Estimates, from a fitted model

For each compound: ML-estimated band gap [eV]; ML-estimated Young modulus [gigapascals]
AlAs$_{0.3}$N$_{0.7}$ 2.4, 203
Cs$_{2}$Sm$_{2}$P$_{2}$Pb$_{2}$O$_{11}$ 3.8, 76
NaSrSmSe$_{3}$ (sodium strontium samarium selenide) (Pnma, No. 62) 2.9, 60
SrAgBiO$_{3}$ (strontium silver bismuth oxide) 2.5, 65
Ga$_{2}$ZnTe$_{3.94}$S$_{0.06}$ 1.6, 55
Ca$_{4}$NbCo$_{3}$O$_{12}$ (calcium niobium cobalt oxide) 1.1, 174
RbNaZn$_{2}$S$_{3}$ (rubidium sodium zinc sulfide) 3.4, 49.3
Mn$_{0.98}$Li$_{0.02}$Te (manganese lithium telluride) 1.6, 47.3
Ce$_{8}$S$_{15}$As$_{2}$ 2.1, 78
LaPS2O 3.3, 59
Na$_{2.88}$Li$_{0.12}$Sb (sodium lithium antimonide) (P6$_{3}$/mmc, No. 194) 1.2, 31.6
YTeCl 2.1, 41.3
Ca$_{2}$Li$_{2}$C$_{3}$O$_{9}$ 7.1, 79
Mn0.1Zn0.9Se 2.8, 68
RbYMnSe$_{1.5}$S$_{1.5}$ 2.1, 47.7
Na1.9K0.1H3C3N3O4 5.0, 34.2
Sb$_{2}$GeSe$_{4}$ 0.72, 53
TiMnIn2O6 (R-3) 2.1, 182
Y$_{6}$GaSbIrO$_{15}$ 2.2, 174
K$_{2}$CoS$_{2}$ (potassium cobalt sulfide) 2.2, 31.8
FeSrMo$_{3}$O$_{8}$ (iron strontium molybdenum oxide) 0.9, 167
Rb2IrC2 1.6, 44.3
RbCuBr$_{3}$ (rubidium copper bromide) 1.7, 18.9
Y$_{2}$ZnO$_{4}$ (yttrium zinc oxide) (I4/mmm, No. 139) 4.6, 162